A fitted model's guesses for materials that may not exist (not simulated directly):

ML-r2SCAN+rVV10 with HSE06 band edges gives the Ti₂CCl₂/monolayer SnS₂ junction (remark: this method failed a lab check) a φ_Bn of 0.25 eV. ML-r2SCAN+rVV10 predicts that a (211)-oriented Tl₂HgSnSe₄ surface in I4̄2m has an ionization potential of 5.23 eV. ML-r2SCAN+rVV10 predicts that glassy (Al₂O₃)₀.₈₁₈(GeO₂)₀.₁₈₂ (remark: a learned potential made the glass) has a Young's modulus E of 158 GPa. ML-r²SCAN predicts that Na₄AgAuAs₂ in C2/c has a bulk modulus K of 32.5 GPa. ML-r²SCAN predicts that Bi₃MoO₆Cl₃ in I4/mmm has an effective mass of electrons of 0.56 mₑ. ML-r2SCAN+rVV10 predicts that Au(001) in contact with V-terminated 211 MAX-type V₂AlC(0001) (remark: this method failed a lab check) has a work of separation W_sep of 4.33 J m-2. ML-r2SCAN+rVV10 predicts that tetragonal Cu₂ZnGeS₄(001) on a hexagonal MoS₂(0001) substrate (remark: this method failed a lab check) has a work of separation W_sep of 0.49 J m-2. ML-r2SCAN+D3 gives glassy Ge₁₁As₂₃Se₆₆ (at.%) (remark: a learned potential made the glass) a formation energy per atom of -0.07 eV atom⁻¹. ML-HSE predicts that Zr7MnW3S20 in P4/nmm has an estimated bandgap energy of 0.04 eV. ML-r2SCAN+rVV10 predicts that glassy (HfO₂)₀.₅₃₇(Al₂O₃)₀.₂₂(ZrO₂)₀.₁₂₂(SiO₂)₀.₁₂₂ (remark: a learned potential made the glass) has a Young's modulus E of 141 GPa. ML-r²SCAN gives glassy La₀.₆₅Si₀.₃₅O₀.₉₂₇N₀.₄₉₉ (remark: a learned potential made the glass) an estimated energy gap including band tails of 2.88 eV. ML-r2SCAN with HSE06 band edges gives GdSi₂ in contact with Ge(110) (remark: this method failed a lab check; 4f levels left out) a φ_Bn of 0.61 eV.